Predictions of a model fitted to DFT for real and hypothetical materials

According to ML-r²SCAN, Lu1 O4 P1 Th2 in No. 129 (temperature: 300) has an isotropic average of the lattice thermal conductivity tensor at 300 K without isotopic disorder (phonon Boltzmann equation, r2SCAN meta-GGA) of 7.3 W/mK.
According to ML-r2SCAN+rVV10 with HSE06 band edges, the trigonal ZrS₂(0001)/tetragonal Na₂HgO₂(001) heterointerface has a valence band step from Na₂HgO₂ to ZrS₂ of -0.71 eV.
According to ML-r2SCAN with HSE06 band edges, NiSi₂/α-Ga₂O₃(0001) (remark: this method failed a lab check) has an n-SBH of 0.56 eV.
At the ML-r²SCAN level, Ba3Na3Ca4Ga3Pt4 in Pnma shows a modulus of rigidity (G) of 12.9 GPa.
At the ML-r2SCAN+rVV10 level, hexagonal Cr₂AlC(0001) on a cubic Pt(100) substrate (remark: this method failed a lab check) shows an ideal work of separation of 6.21 J/m^2.
According to ML-r2SCAN+rVV10, cubic ZrN(100) on a tetragonal AgInTe₂(001) substrate (remark: this method failed a lab check) has an ideal work of separation of 1.32 J/m^2.
At the ML-r²SCAN level, SiO₂/HfO₂ (amorphous, oxide dipole layer with Ca/Pr = 75/25) (remark: a learned potential made the glass; this method failed a lab check; the HfO2 is largely crystalline) shows a change in threshold voltage of -0.824 V.
At the ML-r²SCAN level, the neutral Co vacancy (V_Co) in Co1 S1 W1 in No. 62 (Co-rich) shows a formation energy E_f of 0.55 eV.
According to ML-r2SCAN+rVV10, cubic K₂Se(110) on a cubic NiSi₂(110) substrate (remark: this method failed a lab check) has an ideal work of separation of 0.71 J/m^2.
At the ML-r2SCAN+rVV10 with HSE06 band edges level, R-3m Y2C(10-14) on P63/mmc YCuO2(10-10), fit 2 (remark: this method failed a lab check) shows an n-SBH of 1.24 eV.
According to ML-r2SCAN+rVV10, Sn and Se on each other's sites in ordered SnTe₀.₁₂₅Se₀.₈₇₅ in No. 63 (charge: 0) has an antisite pair formation energy (nearby sites) of 2.09 eV.
According to ML-r²SCAN, the Be2 Fe2 Ga1 Ti1(103) surface in No. 123 has a work function φ of 4.49 eV.
According to ML-HSE06, PuHg2CdTe4 in I-4 has a formation energy of -0.59 eV per atom.
At the ML-r2SCAN on a learned potential's paths level, Ba interstitial migration in Ba4 Ge3 Hf1 O12 in No. 107 (ion charge: 2, path: the easiest) shows a migration barrier Em of 0.29 eV.
At the ML-r²SCAN level, a crystalline AlMo electrode on HfSiO₄, interfacial oxygen 7 nm⁻² (remark: a learned potential made the glass) shows an ideal work of separation with unrelaxed surfaces of 1.62 J/m^2.
According to ML-r²SCAN, Bi1 K2 O4 Sc1 in No. 14 (temperature: 300) has an isotropic average of the lattice thermal conductivity tensor at 300 K without isotopic disorder (phonon Boltzmann equation, r2SCAN meta-GGA) of 2.37 W/mK.
According to ML-r2SCAN with HSE06 band edges, ZrRh3 on Ge(001) (remark: this method failed a lab check) has an n-SBH of 0.56 eV.
At the ML-r2SCAN+rVV10 with HSE06 band edges level, the trigonal HfS₂(0001)/rhombohedral LaAlO₃(01-12) heterointerface shows a valence band step from LaAlO₃ to HfS₂ of -0.29 eV.
According to ML-r2SCAN with HSE06 band edges, a native O interstitial (Oᵢ) in O6 Sb2 Zn1 in No. 12 (remark: further charges may be stable) has a (+/0) thermodynamic transition level above the valence band edge of 1.43 eV.
According to ML-r²SCAN, Si1 Sr1 in No. 166 has a plasma frequency ωp of 2.11 eV.
According to ML-r2SCAN+U, As6 B1 O24 V5 in No. 1 has a hole eff. mass of 21.4 m₀.
According to ML-r2SCAN+rVV10, Gd1 K12 Np8 O24 Tl3 in No. 162 has a formation energy of -2.60 eV per atom.
According to an ML model of a dielectric-dependent hybrid + SOC, the CaSnO₃/NaSbO₃ interface on a (001) GdScO₃ substrate (remark: this method failed a lab check) has a conduction band step from CaSnO₃ to NaSbO₃ of -1.87 eV.
According to ML-HSE06, amorphous As29Al22Se49 (remark: a learned potential made the glass) has a predicted gap without tail states of 2.39 eV.
According to ML-r2SCAN+rVV10 with HSE06 band edges, the monoclinic As₂Se₃(010)/cubic Si(100) heterointerface, fit 3 has a valence band step from Si to As₂Se₃ of -0.31 eV.
According to ML-r²SCAN, the (10-12) surface of MnFe3Ge2 in P-3m1 has a specific surface energy of 1.28 J/m^2.
According to ML-r2SCAN+rVV10, a dilute Sc solute in Sb in No. 166 has a heat of solution with respect to the pure elemental solute of -0.68 eV.
At the ML-r²SCAN level, a dilute Ge solute in body-centered cubic Al shows a heat of solution with respect to the pure elemental solute of 0.71 eV.
According to ML-r2SCAN+rVV10, Cd5 H2 O6 in No. 164 has a hole eff. mass of 1.89 m₀.
According to ML-r2SCAN+rVV10, amorphous Te-S-Ge (31 at.% S and 30 at.% Ge, balance Te) (remark: a learned potential made the glass) has an energy of formation of -0.09 eV per atom.
According to ML-r²SCAN, Nb12 O13 in No. 12 has a formation energy of -2.25 eV per atom.
According to ML-r2SCAN+rVV10, KNa(SH)2 in C2/m (remark: without LO-TO splitting) has a top zone-centre optical mode of 2660 1/cm.